Crystal, Space group, Method, Rms Fermi velocity [×10⁵ m/s]
monoclinic Ca2Mg2NiSb2Ir3, "Cm, No. 8", ML-DFT (r2SCAN), 4.11
LaY6Sc2, P-62m, ML-DFT (r2SCAN), 2.13